Machine-learning estimates, not calculations

formula & functional & remark & work of separation [J/m²] \\
\hline
Fd-3m LaRh2(110) on P-3m1 Ta2C(0001) & ML-predicted r2SCAN+rVV10 & - & 4.6 \\
Cmcm Fe3Al2Si4(010) on Fm-3m NiSi2(111) & ML-predicted r2SCAN+rVV10 & - & 3 \\
Pm-3m NbIr3(110) on P6/mmm VB2(10-11) & ML-predicted r2SCAN+rVV10 & - & 4.5 \\
Cmcm CaAg(111) on I-43d Sc4C3(110) & ML-predicted r2SCAN+rVV10 & this method failed a lab check: work of separation & 1.7 \\
Pm-3m Pd3Sn(100) on Fm-3m YSb(100) & ML-predicted r2SCAN+rVV10 & - & 2.6 \\
P63/mcm Sc5Si3(10-10) on Pm-3m Ni3Si(110) & ML-predicted r2SCAN+rVV10 & - & 4.3 \\
Pm-3m Pd3Sn(100) on Fm-3m ErAs(100) & ML-predicted r2SCAN+rVV10 & - & 2.8 \\
Pm-3n V3Sb(110) on Pm-3m Sr3SnO(110) & ML-predicted r2SCAN+rVV10 & - & 1.8 \\
Pnma YCuS2(100) on P4/nmm LaCuOS(001) & ML-predicted r2SCAN+rVV10 & - & 1 \\
Pnma Nb2C(100) on Pm-3m ScPt(110) & ML-predicted r2SCAN+rVV10 & - & 2.7 \\
Fm-3m Ir(111) on P63/mcm Hf5Si3(10-10) & ML-predicted r2SCAN+rVV10 & - & 5.6 \\
film of Zn(0001) on V-terminated V3Si(001) & ML-predicted r2SCAN+rVV10 & this method has passed no lab check, and failed one on pairs that react & 3 \\
F-43m LiZnN(100) on P2/c InTaO4(11-1) & ML-predicted r2SCAN+rVV10 & - & 1.1 \\
Fm-3m Cu(100) on P6_3/mmc Re(10-10) & ML-predicted r2SCAN+rVV10 & - & 4 \\
P6_3/mmc Tc(10-11) on P2_13 PtAl(110) & ML-predicted r2SCAN+rVV10 & - & 4.1 \\
V(110) on AlF3(10−10) (rhombohedral trifluoride structure) & ML-predicted r2SCAN+rVV10 & this method failed a lab check: a work of adhesion's change between two substrates & 1.4 \\
Fm-3m CoSi2(111) on P-3m1 La2O3(0001) & ML-predicted r2SCAN+rVV10 & this method failed a lab check: work of separation & 2 \\
Pm-3m LaCd(100) on P-3m1 Rb2PtC2(10-10) & ML-predicted r2SCAN+rVV10 & this method failed a lab check: work of separation & 0.3 \\
R-3m YOF(0001) on R-3m Al4C3(0001) & ML-predicted r2SCAN+rVV10 & - & 0.5 \\
P6/mmm CoSn(10-10) on I-42m Ag2BaGeS4(100) & ML-predicted r2SCAN+rVV10 & this method failed a lab check: work of separation & 1.4 \\
Pnnm CuSe2(101) on Fm-3m Rb2Te(110) & ML-predicted r2SCAN+rVV10 & this method failed a lab check: work of separation & 0.5 \\
film of Rh(111) on MgSiN2(100) & ML-predicted r2SCAN+rVV10 & this method failed its lab check & 2.6 \\
Fm-3m PaAs(100) on Pm-3m ThRh3(100) & ML-predicted r2SCAN+rVV10 & - & 5.3 \\
Pm-3m SrHg(110) on I4mm Pb2ZrTiO6(100) [perovskite (110)] & ML-predicted r2SCAN+rVV10 & this method failed a lab check: work of separation & 1.9 \\
film of Ir(111) on Ta2Si(101) & ML-predicted r2SCAN+rVV10 & this method has passed no lab check, and failed one on pairs that react & 5.1 \\
Cmc2_1 Cs2Se3(110) on P-3m1 CaZn2P2(0001) & ML-predicted r2SCAN+rVV10 & - & 0.4 \\
Pnnm NiSb2(010) on P-3m1 CaCd2As2(0001) & ML-predicted r2SCAN+rVV10 & this method failed a lab check: work of separation & 0.7 \\
P2_1/c Co2Al9(101) on R-3m Ti5Al2C3(0001) & ML-predicted r2SCAN+rVV10 & - & 4.1 \\
Fm-3m ZrN(100) on I4/mcm Zr2Ni(211) & ML-predicted r2SCAN+rVV10 & - & 3 \\